Estimated by a model fitted to DFT

{"formula": "4H-SiC", "case": "iron–beryllium defect pair (Fe_C–Be_i)", "xc": "surrogate DFT-HSE06", "E_bind (isolated defects minus complex) for Fermi energy at the conduction band edge [eV]": 1.21}